However they are worded, all statements below give machine-learned estimates of the named method's results, not calculations or measurements. Some random noise has been added.

Our estimated HSE06 estimate of the pair stabilization energy (energy saved by combining two neutral defects into a neutral complex) for interstitial C as a nearest neighbour of the Sn_Si substitutional defect in SiGe (F-43m) is 0.3 eV.
Within estimated HSE06, the total binding energy (energy released on assembling the neutral cluster from isolated neutral defects) for a vacancy whose nearest neighbours include one In and three Te in Si comes to 10.1 eV.
In this work, the full dissociation energy (cost of separating the cluster into a vacancy and individual dopants, all neutral) for a vacancy decorated with four Be on adjacent substitutional sites in Si at the estimated HSE06 level is about 5.9 eV.
Evaluating the binding energy (neutral pair relative to its separate neutral parts, positive if bound) for the F-on-Si substitution as a nearest neighbour of one Fe atom in place of a host Ge atom in SiGe with estimated HSE06 gives 1.9 eV.
With estimated HSE06, the cumulative binding energy for the dopant-decorated vacancy Si3V in Ge (Fd-3m) (remark: all defects neutral) is about 0.3 eV.
For the InV complex in silicon with one C atom in an interstitial position attached, the interstitial binding energy (relative to the existing neutral cluster and a distant neutral interstitial, positive if bound) at the estimated HSE06 level of theory is about 5.3 eV.
For a single Na interstitial directly beside a substitutional Mo atom in silicon, the pair binding strength (energy by which the neutral pair lies below its separate neutral constituents) expected from estimated HSE06 is 1.39 eV.
If estimated HSE06 is used for an interstitial Al atom paired with the Hf-on-Ge substitution at nearest-neighbour distance in SiGe (F-43m) (remark: all defects neutral), the resulting pair binding energy is 3.3 eV.
In this work, the pair binding energy (neutral charge states, negative if unbound) for a pair of adjacent defects in Ge comprising substitutional Cd on the Ge site and the Se-on-Ge substitution at the estimated HSE06 level is 2.5 eV.
Turning to an interstitial Cl atom held at a complex of one vacancy and three In on adjoining lattice sites in Ge, the estimated HSE06 interstitial detachment energy (cost of moving the added interstitial far from the cluster, all species neutral) amounts to 3.4 eV.
For one Cr atom in an interstitial position directly beside Au on the Ge sublattice in SiGe, ordered as zinc blende (the real alloy is random), the estimated HSE06 defect binding energy (pair and separate parts all uncharged, positive means bound) is about 1.39 eV.
Estimated HSE06 | the complex formed when an interstitial Nb atom joins a vacancy whose nearest neighbours include one N in Ge | attachment energy (one extra neutral interstitial joining a neutral cluster, positive if bound) | 4.4 eV
System: the defect in Ge (Fd-3m) made by adding interstitial W to the vacancy-dopant cluster MgV; functional: estimated HSE06; capture energy (drop in energy on adding one neutral interstitial to the neutral cluster): 2.6 eV.
For SiGe (F-43m) with the Bi-on-Si substitution sitting right next to Nb at an interstitial site, the binding energy (cost of moving the two defects far apart, all species neutral) at the estimated HSE06 level of theory is about 0.03 eV.
Here the pair dissociation energy (energy needed to split the neutral pair into isolated neutral defects) for the nearest-neighbour configuration of N occupying one Ge site and the Co-on-Si substitution in SiGe, ordered as zinc blende (the real alloy is random) is given by estimated HSE06 as about 2.3 eV.
Our estimated HSE06 estimate of the cumulative binding energy for the vacancy-centred BAsV cluster in Si (remark: all defects neutral) is 2.7 eV.
